According to ML-r2SCAN with HSE06 band edges, F replacing O (FO) in Ba₂CaMo₄O₁₆Sr (I4̄m2) (in the growth limit that most favours this defect) (remark: further charges may be stable) has an energy of defect formation with the Fermi level at the gap centre of 0.32 eV.
At the ML model of the study of a defect (r2SCAN, against HSE06's band edges) level, H at an interstitial site (Hᵢ) in AgKO₆P₂ (P2₁/c) (remark: further charges may be stable) shows a ΔEf of the defect at midgap under optimal growth conditions for its formation of 1.59 eV.
According to an ML model of the study of a defect (r2SCAN+rVV10, against HSE06's band edges), interstitial Mg (Mgᵢ) in As₄CdMgTi₂ (I4̄) (remark: further charges may be stable) has a ΔEf of the defect at midgap under optimal growth conditions for its formation of 1.17 eV.
At the ML-r2SCAN with HSE06 band edges level, Cu on the Sn site (CuSn) in BiCu₂O₄Sn (P3̄m1) (in the growth limit that most favours this defect) (remark: further charges may be stable) shows an energy of defect formation with the Fermi level at the gap centre of 0.85 eV.
At the ML-r2SCAN+rVV10 with HSE06 band edges level, F replacing O (FO) in CaBr₂·6H₂O (P321) (in the growth limit that most favours this defect) (remark: further charges may be stable) shows an energy of defect formation with the Fermi level at the gap centre of 2.09 eV.
According to ML-r2SCAN+rVV10 with HSE06 band edges, In on Cd's site in CdSnAsP (I212121) (in the growth that favours it most) (remark: further charges may be stable) has an energy of defect formation with the Fermi level at the gap centre of -0.08 eV.
At the ML model of the study of a defect (r2SCAN, against HSE06's band edges, with one trapped carrier's self-interaction removed) level, Li replacing Sr (LiSr) in O₄Sr₂ (P4₂) (remark: further charges may be stable) shows a ΔEf of the defect at midgap under optimal growth conditions for its formation of -0.13 eV.
At the ML-r2SCAN with HSE06 band edges level, N on the C site (NC) in C₆H₈N₂O₂ (P2₁/c) (in the growth limit that most favours this defect) (remark: further charges may be stable) shows an energy of defect formation with the Fermi level at the gap centre of 1.50 eV.